Machine-learning estimates, not calculations

estimated HSE06 predicts that the nearest-neighbour configuration of one Co atom in an interstitial position and the Mg-on-Al substitution in θ-Al2O3 has a binding energy (positive if they attract) (Mg_Al(-1) + Co_i(0) → Mg_Al–Co_i(-1)) of 0.35 eV.
surrogate HSE06 predicts that C substituting for Si as a nearest neighbour of Sb on the Si sublattice in β-Si3N4 (remark: shallow levels aren't counted) has a E(-1/-3) − E_VBM of 4.41 eV.
ML-r2SCAN predicts that phosphorus migration by the interstitial mechanism in SiC in P63mc (4H, charge +1) has a migration barrier of 1.53 eV.
ML-estimated HSE06 predicts that Al in place of one In atom paired with Mg at an In site in cubic InP in F-43m has a binding energy (positive if they attract) (Fermi level at the conduction band's bottom) of -0.01 eV.
ML-predicted HSE06 gives Al replacing a Mo atom paired with a Ti atom occupying a Mo site in molybdenite (MoS2) in P63/mmc (remark: shallow levels aren't counted) a position of the -1/-2 level above the VBM of 0.42 eV.
ML-HSE06 predicts that Mo replacing a Ca atom beside C on the Ca site in alpha-CaF2 (remark: shallow levels aren't counted) has an energy of the +1/0 transition above the valence band top of 5.52 eV.
ML-HSE06 gives a complex of W substituting for Hf and a single Nb atom replacing Hf at nearest-neighbour separation in m-HfO2 (remark: shallow levels aren't counted) a ε(-1/-2) above the valence band maximum of 5.1 eV.
ML-HSE06 gives the Al_Ga-V_As complex in zinc-blende GaAs a binding energy for Al_Ga(0) + v_As(-1) → Al_Ga–v_As(-1) of 0.11 eV.
ML-HSE06 predicts that a Fe atom at an interstitial site next to a N_i interstitial in β-Ga2O3 has a fixed-charge binding energy (q = +3) of -0.29 eV.
surrogate HSE06 predicts that a nearest-neighbor pair of Na replacing a B atom and a Mn atom occupying a B site in bulk hexagonal BN has a binding energy (attraction positive) for Mn_B(0) + Na_B(-2) → Mn_B–Na_B(-2) of 1.02 eV.
ML-predicted HSE06 gives Hf substituting for Sc in the first coordination shell of Li at an interstitial site in cubic Sc2O3 an association energy for Hf_Sc(-1) + Li_i(0) → Hf_Sc–Li_i(-1) of 0.45 eV.
ML-estimated HSE06 gives the P_C substitutional defect next to an extra Li atom between lattice sites in diamond a fixed-charge binding energy for P_C(0) + Li_i(0) → P_C–Li_i(0) of 2.61 eV.
ML-predicted HSE06 predicts that a B_Ga substitution next to a Ga atom occupying an As site in CuAu-I ordered InGaAs2 in P-4m2 (an ordered alloy) (remark: shallow levels aren't counted) has a thermodynamic charge transition level (+1/0) from the valence band of 0.11 eV.
ML-predicted HSE06 predicts that a nearest-neighbor pair of a Li atom at an interstitial site and Ag in place of one Si atom in silicon has a binding energy (positive if they attract) (Ag_Si(0) + Li_i(+1) → Ag_Si–Li_i(+1)) of 0.42 eV.
estimated HSE06 predicts that the Te_O-V_Sn pair in rutile SnO2 (remark: shallow levels aren't counted) has a E(0/-1) − E_VBM of 2.39 eV.
ML-HSE06 predicts that a complex of a H_i interstitial and an extra, interstitial O atom in wurtzite AlN in P63mc has a E_B (neutral) of 2.04 eV.
surrogate HSE06 predicts that a complex of interstitial Li and a Li interstitial in quartz (SiO2) in P3221 has a neutral binding energy of 3.75 eV.
ML-predicted r2SCAN gives the interstitial Pt atom in the +4 charge state in crystalline InGaZnO4, with Ga and Zn ordered in rows a hopping barrier for long-range diffusion of 1.86 eV.
estimated HSE06 predicts that Lu on Zr's site next to Mg on Zr's site in monoclinic ZrO2 in P21/c has a binding energy associated with Lu_Zr(-1) + Mg_Zr(0) → Lu_Zr–Mg_Zr(-1) of 0.4 eV.
surrogate HSE06 predicts that La on Hf's site next to Zn on Hf's site in Hf0.5Zr0.5O2 in hafnia's polar orthorhombic form, with Hf and Zr in alternate (001) planes has a pair binding energy at total charge +1 of 1.12 eV.
ML-estimated HSE06 predicts that a Nb_Zn substitution paired with a Zn_i interstitial in wurtzite ZnO has a Fermi-level-dependent binding energy at mid-gap of -1.71 eV.
ML-r2SCAN predicts that Ni migration by the interstitial mechanism in Y3Al5O12 in Ia-3d (garnet, charge +1) has a diffusion barrier of 0.5 eV.
surrogate HSE06 gives a complex of substitutional C on the O sublattice and the La vacancy in hexagonal La2O3 (remark: shallow levels aren't counted) a (-3/-4) level measured from the valence band maximum of 3.93 eV.
ML-predicted HSE06 gives the 1NN complex of interstitial Mn with the In-on-Al substitution in zinc-blende AlAs in F-43m a pair binding energy (In_Al(0) + Mn_i(+1) → In_Al–Mn_i(+1)) of 0.13 eV.